Estimated by a model fitted to DFT

Sr(001) in contact with SrVO<sub>3</sub>(110); estimated r2SCAN+rVV10 (remark: this method has passed no lab check, and failed one on pairs that react); work of interfacial separation per unit area: 1.6 J/m²
Pm-3n Nb3Ge(110) on P63/mmc Cr2AlC(10-10); estimated r2SCAN+rVV10; interface separation energy: 3.7 J/m²
BaAg<sub>2</sub>(011)/LaCuOSe(101) junction; estimated r2SCAN+rVV10 (remark: this method failed a lab check: work of separation); interface separation energy: 0.8 J/m²
HfH<sub>2</sub>(101)/W<sub>2</sub>B(001) junction; estimated r2SCAN+rVV10; interface separation energy: 4.1 J/m²
CuS<sub>2</sub>(100)/CuAu(001) junction; estimated r2SCAN+rVV10; interface separation energy: 2 J/m²
Ni<sub>3</sub>Sn<sub>4</sub>(001)/SrNb<sub>4</sub>O<sub>6</sub>(001) junction; estimated r2SCAN+rVV10; interface separation energy: 1.1 J/m²
Fm-3m Ag(111) on R32 Ni3S2(10-11); estimated r2SCAN+rVV10; interface separation energy: 1.4 J/m²
TiH<sub>2</sub>(101)/LiBr(110) junction; estimated r2SCAN+rVV10 (remark: this method failed a lab check: work of separation); interface separation energy: 0.3 J/m²
Nb<sub>2</sub>GaC(0001)/Pd<sub>4</sub>S(001) junction; estimated r2SCAN+rVV10; interface separation energy: 4.8 J/m²
Ti<sub>3</sub>SiC<sub>2</sub>(0001)/K<sub>3</sub>AuO(110) junction; estimated r2SCAN+rVV10 (remark: this method failed a lab check: work of separation); interface separation energy: 0.7 J/m²
tetragonal MoO<sub>2</sub>(101)/BaAg<sub>5</sub>(0001) junction; estimated r2SCAN+rVV10; interface separation energy: 1.7 J/m²
Nb(110) on B-ended ZrB2(0001) (aluminium diboride structure); estimated r2SCAN+rVV10 (remark: this method has passed no lab check, and failed one on pairs that react); work of interfacial separation per unit area: 7 J/m²
ZnSnP<sub>2</sub>(100)/Cu<sub>2</sub>ZnSnSe<sub>4</sub>(100) junction; estimated r2SCAN+rVV10; interface separation energy: 1.4 J/m²
P63/mmc C(0001) on P63/mmc Zr(10-11); estimated r2SCAN+rVV10; interface separation energy: 1.8 J/m²
tetragonal MoO<sub>2</sub>(100)/RuAl<sub>2</sub>(001) junction; estimated r2SCAN+rVV10 (remark: this method failed a lab check: work of separation); interface separation energy: 2.3 J/m²
R-3m PtTe(0001) on Pnma PdSi(101); estimated r2SCAN+rVV10; interface separation energy: 1.2 J/m²
CoAl(110) on MgO(110) (rock salt structure); estimated r2SCAN+rVV10 (remark: this method failed a lab check: a work of adhesion's change between two substrates); work of interfacial separation per unit area: 2.1 J/m²
Sn(100)/PrSF(001) junction; estimated r2SCAN+rVV10 (remark: this method failed a lab check: work of separation); interface separation energy: 0.6 J/m²
P-3m1 Ta2C(0001) on I4/mmm Rb2HgO2(101); estimated r2SCAN+rVV10 (remark: this method failed a lab check: work of separation); interface separation energy: 0.3 J/m²
LaPd<sub>3</sub>(111)/NiSi<sub>2</sub>(111) junction; estimated r2SCAN+rVV10; interface separation energy: 2.5 J/m²
FeSn(0001)/Ta(110) junction; estimated r2SCAN+rVV10; interface separation energy: 4.5 J/m²
TiSi<sub>2</sub>(010) (Fddd)/PdHg(111) junction; estimated r2SCAN+rVV10; interface separation energy: 2.8 J/m²
Fd-3m YRh2(111) on Fm-3m Li2Te(111); estimated r2SCAN+rVV10 (remark: this method failed a lab check: work of separation); interface separation energy: 1.5 J/m²
Pm-3m TiIr3(100) on Fm-3m Al(111); estimated r2SCAN+rVV10; interface separation energy: 5.6 J/m²